Compound  Method  Remark  Work of separation [J/m²]
SnO2(110) (rutile structure) with a Tl(0001) overlayer  ML-r2SCAN+rVV10  this method failed a lab check  1.1